InGaP2(001) contacted by RhBi2; ML-r2SCAN; interface energy: 0.63 J m⁻²
Ga5P3Se3 (Cm), (101) slab; ML-r2SCAN; surface energy σ: 0.68 J m⁻²
1L HfSe2 in contact with TaN(100); ML-r²SCAN+rVV10 with HSE06 band edges (remark: this method failed a lab check); Schottky barrier to the conduction band: 0.16 eV
GdCu11(PO4)4 (Pm); ML-r2SCAN; incompressibility: 75 GPa
amorphous Si0.68Sr0.32O1.061N0.413; an ML model of a learned potential; density: 3.28 g cm⁻³
GaPSb (Sb content 25%)/ZnSe, strained to GaAs (001); ML-HSE06 + spin-orbit coupling (remark: this method failed a lab check); conduction band discontinuity ΔEc (positive if higher in ZnSe): -0.18 eV
Sc4Se3S3 (Pmc21); ML-r²SCAN+rVV10; conduction-band effective mass: 1.05 m0
Cu2NiSiO4 (P21/m); ML-r²SCAN+U; incompressibility: 144 GPa
CaAs4 (P21/c), (010) slab, from the bulk band edges; ML-r2SCAN; E_vac − E_VBM: 4.03 eV
Re dissolved in Ta at 600 K; ML-r2SCAN; grain-boundary segregation free energy ΔG_seg: -0.15 eV
BRuF7 (Pa-3); ML-r2SCAN (remark: without LO-TO splitting); highest Γ-point phonon frequency: 1112 cm⁻¹
C19H12O2S (P-1); ML-PBE0; clamped-ion dielectric permittivity ε(∞): 3.14
amorphous Sn42Ge45Te13 (at.%); ML-r²SCAN+rVV10 (remark: a learned potential made the glass); E_form: 0.13 eV per atom
Fe (P63/mmc), dilute Nb solute; ML-r2SCAN; ΔH_sol (elemental solute reference): 0.07 eV
rock-salt LiH(100)/cubic FeS2(100) interface; ML-r²SCAN+rVV10 (remark: this method failed a lab check); work of separation: 0.54 J m⁻²
K2RbMgNp2HS7 (R-3m), temperature: 300; ML-r²SCAN+rVV10; average LTC at room temperature excluding isotope scattering, from r2SCAN Boltzmann transport calculations: 1.80 W/(m·K)
TiPt2GaGe2 (R3m), (0001) surface; ML-RPBE; RPBE ΔE_ads(*S): -0.12 eV
SrY2O4 (P-6); ML-PBE0 (remark: without LO-TO splitting); highest Γ-point phonon frequency: 610 cm⁻¹
1L SnSe in contact with Au(100); ML-r²SCAN+rVV10; Wad (unrelaxed): 1.02 J m⁻²
P6/mmm HfB2(10-11) on F-43m AlAs(110); ML-r²SCAN+rVV10 (remark: this method failed a lab check); work of separation: 1.74 J m⁻²
tetragonal HfO2(100)/tetragonal Zr3GeO8(101) interface; ML-r²SCAN+rVV10 (remark: this method failed a lab check); work of separation: 2.95 J m⁻²
NdN (F-43m), (110) slab; ML-r2SCAN; surface energy σ: 1.16 J m⁻²
PbO (Ibam), (100) surface; ML-r2SCAN; E_vac − E_VBM: 4.87 eV
SmNi3Mg2 (C2/m), (100) slab; ML-RPBE; RPBE ΔE_ads(*O): -1.71 eV